These calculated values have been blurred a little, so none is exact

We ran approximate r2SCAN on the interstitial Ni atom in the 0 charge state in rhombohedral LiTaO3 and found that its long-range migration barrier (within the (0 0 1) plane) is 0.42 eV.
We ran approximate r2SCAN on vacancy-assisted S on O sites (with V_O), q = +2 in TiO2 (I41/amd) (anatase) and found that its migration barrier (in all three dimensions) is 2.16 eV.
We ran approximate HSE06 on Cr in interstitial configuration with charge +1 in bulk hexagonal BN (unpaired electrons: 5) and found that its kinetic barrier to long-range diffusion (within the (0 0 1) plane) is 0.53 eV.
When Ge_int in charge state +4 in Y2O3 (bixbyite) is calculated with approximate HSE06, the long-range migration barrier (in all three dimensions) is 1.99 eV.